compound	method	remark	volumetric mass density [g/cm^3]
As21Se22Te27Zr30 glass	ML-r²SCAN+rVV10	a learned potential made the glass	5.41
P10Si16W74 glass	ML-r²SCAN	a learned potential made the glass	15.72
amorphous Ta56Si26P18 oxide	ML-r²SCAN+rVV10	a learned potential made the glass	5.21
Si0.82Al0.09La0.09O1.91 glass	ML-r²SCAN+rVV10	a learned potential made the glass	2.68
Mg15S39Sn46 glass	ML-r²SCAN+rVV10	a learned potential made the glass	4.48
amorphous Ta49Hf21Nb21Ge9 oxide	ML-r²SCAN+rVV10	a learned potential made the glass	6.79
amorphous Ni60La20Si11Al9 oxide	ML-r²SCAN+rVV10	a learned potential made the glass	5.25
amorphous Ga66Se34 oxide	ML-r²SCAN+rVV10	a learned potential made the glass	4.62
Bi0.51Al0.49O1.5 glass	ML-r²SCAN+rVV10	a learned potential made the glass	6.51
Al26Ni74 glass	ML-r²SCAN	a learned potential made the glass	7.42
In15S6Se19Zr60 glass	ML-r²SCAN+rVV10	a learned potential made the glass	6.50
As27Ge6In5Se62 glass	ML-r²SCAN+rVV10	a learned potential made the glass	4.49
ZrO2-Ga2O3-SiO2-Lu2O3 glass (15 mol% SiO2, 13.9 mol% Ga2O3 and 1.7 mol% Lu2O3, balance ZrO2)	ML-r²SCAN+rVV10	a learned potential made the glass	5.12
Si0.73Al0.17Sr0.1OxNy glass (N/(N+O) = 0.32)	ML-r²SCAN+rVV10	a learned potential made the glass	2.90
amorphous La58Co42 oxide	ML-r²SCAN+rVV10	a learned potential made the glass	6.11
B2O3-MgO-SiO2 glass (26.6 mol% MgO and 17.2 mol% SiO2, balance B2O3)	ML-r²SCAN+rVV10	a learned potential made the glass	2.13
amorphous Sn48Se31Si15Al6 oxide	ML-r²SCAN+rVV10	a learned potential made the glass	4.89
Al0.59In0.41O1.5 glass	ML-r²SCAN+rVV10	a learned potential made the glass	4.83
SiO2-CaO-B2O3 glass (25.5 mol% CaO and 6.4 mol% B2O3, balance SiO2)	ML-r²SCAN+rVV10	a learned potential made the glass	2.47
amorphous S23Ga32Se45	ML-r²SCAN+rVV10	a learned potential made the glass	4.15
Hf0.78Ta0.22O2.11 glass	ML-r²SCAN+rVV10	a learned potential made the glass	9.17
Ni31P38Y31 glass	ML-r²SCAN	a learned potential made the glass	5.46
La2O3-P2O5-ZrO2 glass (37.3 mol% P2O5 and 18.2 mol% ZrO2, balance La2O3)	ML-r²SCAN+rVV10	a learned potential made the glass	4.88
Ge34Sb24Se35Te7 glass	ML-r²SCAN+rVV10	a learned potential made the glass	5.22